Output of a DFT surrogate

## Na2B4O7 (I41cd)
ML-r2SCAN meta-GGA results
r2SCAN gap without the coupling: 5.89 eV

## Zn(FeH4)2 (C2/c)
ML-r2SCAN meta-GGA results
r2SCAN gap without the coupling: 1.40 eV

## Rb3Ac2TeBr3O15 (P-4)
ML-r2SCAN meta-GGA results
r2SCAN gap without the coupling: 3.41 eV

## Rb2Sb2S6 (Immm)
ML-r2SCAN meta-GGA results
r2SCAN gap without the coupling: 1.42 eV